Q: What does ML-r2SCAN+rVV10 give for TlLiGa2Br8 in R-3?
A: The energy distance from the lowest conduction band to the next is 0.35 eV.

Task: estimate the ML-DFT (r2SCAN) result for YPt$_{2}$AlSi in P4/nmm, No. 129.
Answer: net spin moment 0.000 Bohr magnetons per atom

Q: What does ML-DFT (r2SCAN) give for Ag3ZnO2 in P-4m2?
A: The reflectivity (633 nm) is 24.1 %.

Task: estimate the ML-DFT (r2SCAN) result for Hf5BP4 in I4/m.
Answer: transverse contraction ratio 0.226